# A fitted model's guesses for materials that may not exist (not first-principles results)

According to ML-r2SCAN, rhombohedral Ba7Nb6 (space group R-3m) has an ε″ (interband, 1.5 eV) of 20.4.